Calculated results with some random noise added

bixbyite In2O3 (space group Ia-3), O vacancy by approximate HSE06 (remark: at or just beyond a band edge in HSE06) -> (+/0) donor level below the conduction band 0.18 eV
corundum (alumina), C atom occupying an O lattice site next to a N atom occupying an O lattice site by approximate HSE06 -> (−/2−) double acceptor level below the conduction band 3.51 eV
monoclinic hafnium oxide (space group P2₁/c, no. 14), Si atom occupying a Hf lattice site next to a Ti atom occupying a Hf lattice site by approximate HSE06 (remark: some electrons of Si_Hf–Ti_Hf(-3) may be the host's own) -> (2−/3−) triple acceptor level below the conduction band 0.34 eV
rhombohedral perovskite lanthanum aluminate, N atom occupying an O lattice site next to a Sr atom occupying a La lattice site by approximate HSE06 (remark: the host may rearrange around N_O–Sr_La(+1)) -> (+/−) transition level below the conduction band 3.82 eV
β-gallium oxide, Fe atom occupying a Ga lattice site next to a Li atom occupying a Ga lattice site by approximate HSE06 -> (2+/+) double donor level below the conduction band 3.88 eV
C-type yttrium oxide, H in an interstitial position by approximate HSE06 -> (+/−) transition level below the conduction band 1.96 eV
gallium nitride, Ga vacancy next to F in an interstitial position by approximate HSE06 (remark: v_Ga–F_i can rearrange into a lower defect) -> (−/2−) double acceptor level below the conduction band 1.67 eV
ordered Hf₀.₅Zr₀.₅O₂ (space group Pc, no. 7), Al atom occupying a Hf lattice site next to a Ta atom occupying a Hf lattice site, ordered alloy structure by approximate HSE06 (remark: some electrons of Al_Hf–Ta_Hf(-4) may be the host's own; Al_Hf–Ta_Hf(-4) may not be converged) -> (2−/4−) transition level below the conduction band 0.42 eV
aluminum nitride, C atom occupying a N lattice site next to a Zn atom occupying an Al lattice site by approximate HSE06 (remark: C_N–Zn_Al(+4) can rearrange into a lower defect; C_N–Zn_Al(+4) may not be converged; C_N–Zn_Al(+3) has rearranged away from the named sites) -> (4+/3+) transition level below the conduction band 5.03 eV
aluminum arsenide, Si atom occupying an Al lattice site next to an Al vacancy by approximate HSE06 (remark: Si_Al–v_Al can rearrange into a lower defect) -> (+/0) donor level below the conduction band 1.71 eV
indium phosphide, Be atom occupying an In lattice site next to an In vacancy by approximate HSE06 (remark: Be_In–v_In(0) can rearrange into a lower defect; the host may rearrange around Be_In–v_In(0); Be_In–v_In can rearrange into a lower defect) -> (0/3−) transition level below the conduction band -0.26 eV
calcium fluoride (space group Fm-3m, no. 225), La atom occupying a Ca lattice site next to an Y atom occupying a Ca lattice site by approximate HSE06 (remark: the host may rearrange around La_Ca–Y_Ca(0)) -> (+/0) donor level below the conduction band 1.31 eV
magnesium oxide, B atom occupying a Mg lattice site next to a Na atom occupying a Mg lattice site by approximate HSE06 -> (−/2−) double acceptor level below the conduction band 0.25 eV
InGaZnO4 (space group P2/m), interstitial O next to interstitial O, an ordered alloy by approximate HSE06 -> (2+/0) transition level below the conduction band 1.79 eV
4H-SiC (space group P63mc), P on C's site next to interstitial O by approximate HSE06 (remark: P_C–O_i(+1) is lower with its parts further apart; at or just beyond a band edge in HSE06) -> (3+/+) transition level below the conduction band 3.71 eV
molybdenite (molybdenum disulfide) (space group P6₃/mmc, no. 194), P atom occupying a S lattice site next to a S vacancy by approximate HSE06 -> (0/−) acceptor level below the conduction band 1.42 eV
monoclinic zirconia, F in an interstitial position by approximate HSE06 (remark: the host may rearrange around F_i(0); F_i can rearrange into a lower defect) -> (0/−) acceptor level below the conduction band 4.26 eV